To the reader: each result here is what a machine-learned model estimates the named functional would give, not a calculation or measurement. Some random noise has been added.

ML-estimated HSE06 | vanadium at an interstitial site complexed with Ag replacing B in c-BN | E_bind for neutral defects (isolated defects minus complex) | about 4.8 eV
This section concerns a vacancy of B next to Au on B's site in h-BN (P63/mmc), whose binding energy (positive if they attract) (between neutral defects) in ML-estimated HSE06 is 5.3 eV.
In the case of the boron interstitial at the interface of SiGe (110) with an overlayer of Ti (remark: an idealized interface), the segregation energy (best interface site versus semiconductor bulk, negative values favour pile-up) from ML-estimated r²SCAN is -3.0 eV.
For vanadium at an interstitial site neighboring Ta at an interstitial site in Si, the binding energy (positive if they attract) (between neutral defects) expected from ML-estimated HSE06 is 0.7 eV.
When an interface holding 6.7 atoms of fluorine per square nanometre between NiAl (110) and HfSi2 (101) (C49 type) (remark: not checked against measurements) is treated with ML-estimated r²SCAN, the work of separation (relaxed separated slabs minus the joined interface, per unit area, with the impurity on its preferred side) is 0.9 J m⁻².
The pair binding energy (energy cost of separating the pair) for neutral pair from neutral constituents for a carbon-on-arsenic substitution neighboring zirconium at an interstitial site in aluminum arsenide, according to ML-estimated HSE06, is 2.1 eV.
For TiN (001) bonded to SiO2 (001) (α-cristobalite structure) with sulfur at an areal density of 6.3 nm^-2 in between (remark: this method failed a lab check: a work of adhesion's change between two substrates), the relaxed interfacial work of separation at the ML-estimated r²SCAN+rVV10 level of theory is 1.4 J m⁻².
For CoSi (110) (FeSi type) covered first with a sheet density of 1.2e15 chlorine atoms per cm² and then with TiN (001) (remark: this method has passed no lab check, and failed one on pairs that react), the ML-estimated r²SCAN+rVV10 relaxed separation work (lower of the values for leaving the impurity on the film or on the substrate) is 1.68 J m⁻².
Using ML-estimated r²SCAN, we find that the work of separation after relaxation for W (110) on Ta-terminated TaN (10-12) (tungsten carbide structure) with 3.5 hydrogen atoms per square nanometre between them (remark: not checked against measurements) is 3.89 J m⁻².
Question: For an extra tungsten atom between lattice sites bound to a vacancy whose nearest neighbours include one Sb in Si, what is the interstitial binding energy (relative to the existing neutral cluster and a distant neutral interstitial, positive if bound) in ML-estimated HSE06? Answer: about 2.6 eV.
Property: segregation energy (best interface site versus semiconductor bulk, negative values favour pile-up); system: a substitutional tellurium atom located at the Si (111)/PdTe boundary (remark: an idealized interface); ML-estimated r²SCAN value: about -1.7 eV.
For the best-site segregation energy (interface minus semiconductor interior) of gallium substituting for Si at the interface that Si (001) forms with CaBi2 (relaxed from COD 7226121) (remark: an idealized interface), ML-estimated r²SCAN yields -0.64 eV.
ML-estimated r²SCAN predicts the interfacial segregation energy (energy at the preferred interface site, taking the semiconductor interior as zero) for boron on a host lattice site at the interface between HfGe2 (C49) and Ge (001) (remark: an idealized interface) to be about -0.3 eV.
Based on ML-estimated r²SCAN, the segregation energy (best interface site versus semiconductor bulk, negative values favour pile-up) for interstitial hydrogen at the interface of Ge (001) with an overlayer of Mo (bcc) (remark: an idealized interface) is estimated at -1.25 eV.
